GdGaO3 (110)/CsAu (110)
functional: ML-r2SCAN+rVV10 with HSE06 band edges
remark: 4f levels left out
VBM of GdGaO3 relative to CsAu: -2.86 eV

MgF2 (110)/ScTaO4 (010)
functional: ML-r2SCAN+rVV10 with HSE06 band edges
VBM of MgF2 relative to ScTaO4: -2.43 eV